Surrogate-model predictions

[ML-predicted r2SCAN+rVV10] Pd(001)/MgTiO₃(0001) stack (remark: this method failed a lab check: a work of adhesion's change between two substrates): work of separation = 1 J/m²
[ML-predicted r2SCAN+rVV10] P6₃/mmc TiSe(10-10) grown on I-4 Cu₂ZnSnS₄(001) (remark: this method failed a lab check: work of separation): work of separation = 0.6 J/m²
[ML-predicted r2SCAN+rVV10] Fm-3m Rh₂P(100) grown on P6₃/mmc Pt₂Si₃(10-10): work of separation = 4.7 J/m²
[ML-predicted r2SCAN+rVV10] Pnnm NiSb₂(101) grown on P-3m1 SnS₂(0001) (remark: this method failed a lab check: work of separation): work of separation = 0.3 J/m²
[ML-predicted r2SCAN+rVV10] R-3m PdCoO2(0001) on Fm-3m ScS(100): work of separation = 4.5 J/m²
[ML-predicted r2SCAN+rVV10] Fm-3m HfC(100) grown on P4₂/mnm SnO₂(100) (remark: this method failed a lab check: work of separation): work of separation = 1.8 J/m²
[ML-predicted r2SCAN+rVV10] P6/mmm NdGa₂(0001) grown on Pm-3m HoTl(100): work of separation = 2.6 J/m²
[ML-predicted r2SCAN+rVV10] Hf(0001) on Si2N2O(010) (sinoite structure) (remark: this method failed its lab check): work of separation = 3 J/m²
[ML-predicted r2SCAN+rVV10] P6/mmm SrAg₅(0001) grown on P6₃/mmc Ru(0001): work of separation = 2.9 J/m²
[ML-predicted r2SCAN+rVV10] I4/mmm HfH₂(101) grown on P6₃/mmc MgMoN₂(10-12) (remark: this method failed a lab check: work of separation): work of separation = 3 J/m²
[ML-predicted r2SCAN+rVV10] R-3m CuFeO₂(01-12) grown on R-3m CuRhO₂(10-11): work of separation = 2.2 J/m²
[ML-predicted r2SCAN+rVV10] Y(0001)/Mg-terminated MgB₂(0001) stack (remark: this method has passed no lab check, and failed one on pairs that react): work of separation = 2 J/m²